Surrogate-model predictions (not first-principles results)

We ran ML-DFT-HSE06 on Ac<sub>2</sub>ScMgSiN<sub>5</sub> in P1 and found that its estimated E<sub>g</sub>^SOC is 2.30 eV.
When Cs<sub>3</sub>NaLi<sub>3</sub>Mn<sub>8</sub>TlCl<sub>24</sub> in C2/c is calculated with ML-r2SCAN+U+rVV10, the estimated E<sub>g</sub>^SOC is 3.58 eV.
When Y6SnTe3S2 in C2/m is calculated with ML-DFT-HSE06, the estimated E<sub>g</sub>^SOC is 0.00 eV.
We ran ML-DFT-r2SCAN on Mn<sub>3</sub>B<sub>8</sub>Pd<sub>16</sub>Pt<sub>6</sub> in P4/mmm and found that its estimated E<sub>g</sub>^SOC is 0.00 eV.
When Cu<sub>2</sub>HfTeSeS in P2<sub>1</sub>/c is calculated with ML-DFT-r2SCAN, the estimated E<sub>g</sub>^SOC is 0.36 eV.
When the Zr-Ta-Ni compound ZrTa<sub>3</sub>Ni<sub>2</sub> in Fmm2 is calculated with ML-DFT-r2SCAN, the estimated E<sub>g</sub>^SOC is 0.00 eV.
We ran ML-DFT-HSE06 on K<sub>5</sub>Na<sub>5</sub>Ag<sub>2</sub>O<sub>6</sub> (potassium sodium silver oxide) in R3 and found that its estimated E<sub>g</sub>^SOC is 2.72 eV.
We ran ML-DFT-r2SCAN on ZrTi<sub>3</sub>N<sub>2</sub> (zirconium titanium nitride) in C2/m and found that its estimated E<sub>g</sub>^SOC is 0.01 eV.
We ran ML-DFT-r2SCAN on Ti<sub>4</sub>SnSiC<sub>2</sub> in P-6m2 and found that its estimated E<sub>g</sub>^SOC is 0.01 eV.
When K<sub>3</sub>CsBr<sub>4</sub> (potassium cesium bromide) in I4/mmm is calculated with ML-DFT-HSE06, the estimated E<sub>g</sub>^SOC is 5.42 eV.
We ran ML-DFT-HSE06 on NaSr<sub>2</sub>CoH<sub>8</sub> (sodium strontium cobalt hydride) in P-3m1 and found that its estimated E<sub>g</sub>^SOC is 3.21 eV.
When the La-Ni-Au-In compound La<sub>3</sub>NiAu<sub>2</sub>In<sub>3</sub> in Imm2 is calculated with ML-DFT-r2SCAN, the estimated E<sub>g</sub>^SOC is 0.00 eV.